| Crystal | Symmetry | System | Method | Specific surface energy [J/m²] |
|---|---|---|---|---|
| Zn-Al compound Zn₁₃Al₁₆ | I4̄3m | (310) surface | ML-r²SCAN | 0.80 |
| titanium manganese phosphide Ti₆MnP₂ | P6̄2m | (112̄0) surface | ML-r²SCAN | 2.01 |